{"formula": "triclinic CaSi₄W₂O₁₂", "sg": "P1", "xc": "ML-r²SCAN+U shifted to the HSE06 gap", "long-wavelength birefringence": 0.036}
{"formula": "tetragonal RaAg₂F₁₂", "sg": "P4̄m2", "xc": "ML-HSE06 hybrid DFT", "refractive index (RI)": 1.68}
{"formula": "ScAuGa", "sg": "P-62m", "xc": "ML-r2SCAN meta-GGA", "reflectivity at 633 nm [%]": 55.5}
{"formula": "tetragonal SrY₄Pt₄", "sg": "I4/m", "xc": "ML-r2SCAN meta-GGA", "interband contribution to ε_2 at 1.25 eV": 24.9}
{"formula": "Sn3(PO4)F3", "sg": "R3", "xc": "ML-r2SCAN meta-GGA", "bulk modulus [GPa]": 15}
{"formula": "monoclinic Cu₁₂W₃O₁₆(SO₄)₅", "sg": "Pm", "xc": "ML-r2SCAN meta-GGA", "density-of-states mass of conduction electrons [m_0]": 6.6}
{"formula": "tetragonal KAcTe₄", "sg": "P4/nbm", "xc": "ML-r²SCAN+rVV10", "m_h* (∥ c) [m_0]": 6.0}
{"formula": "a-Al₀.₆₃Y₀.₂₆Sr₀.₁₁Ox", "xc": "ML-r²SCAN with HSE06's shift", "remark": "a learned potential made the glass; this method failed a lab check", "n(633 nm)": 1.760}
{"formula": "tetragonal NaTe", "sg": "I4/mcm", "case": "(312)-oriented surface, from the bulk band edges", "xc": "ML-HSE06 hybrid DFT", "CBM depth below vacuum [eV]": 3.17}
{"formula": "Rb3Nb2Cl9", "sg": "Cmc21", "xc": "ML-r²SCAN+U+rVV10 and HSE06", "ionic permittivity": 3.21}
{"formula": "orthorhombic Al₃CuNi₄GePd", "sg": "Amm2", "xc": "ML-r2SCAN meta-GGA", "remark": "probably metallic, and in good metals electrons carry most of the heat", "minimum lattice contribution to the thermal conductivity [W m-1 K-1]": 1.22}
{"formula": "tetragonal V₈Re₃Si₉Sn₃Ge", "sg": "P4mm", "xc": "ML-r2SCAN meta-GGA", "cell volume per atom [Å3/atom]": 13.9}